Surrogate-model predictions for possibly hypothetical materials (not calculations).

1L-WSSe (Se side down) supported on TiN(100) | ML-r2SCAN+rVV10 with HSE06 band edges (remark: this method failed a lab check) | n-type Schottky barrier height 0.27 eV
1L-PdS$_2$ supported on HfN(100) | ML-r2SCAN+rVV10 with HSE06 band edges (remark: this method failed a lab check) | n-type Schottky barrier height 0.96 eV
1L-arsenene supported on ZrSiS | ML-r2SCAN+rVV10 with HSE06 band edges (remark: this method failed a lab check) | n-type Schottky barrier height 1.26 eV
1L-GaTe supported on Sb(0001) | ML-r2SCAN+rVV10 with HSE06 band edges (remark: this method failed a lab check) | n-type Schottky barrier height 0.53 eV
monolayer InSe on Cu(110) | ML-r2SCAN+rVV10 with HSE06 band edges (remark: this method failed a lab check) | n-type Schottky barrier height 0.18 eV
1L-PdS$_2$ supported on CuZn(110) | ML-r2SCAN+rVV10 with HSE06 band edges (remark: this method failed a lab check) | n-type Schottky barrier height 0.60 eV
1L-TiS$_3$ supported on Ir(110) | ML-r2SCAN+rVV10 with HSE06 band edges (remark: this method failed a lab check) | n-type Schottky barrier height 0.19 eV
1L-Bi$_2$Se$_3$ supported on IrTe$_2$ | ML-r2SCAN+rVV10 with HSE06 band edges (remark: this method failed a lab check) | n-type Schottky barrier height -0.40 eV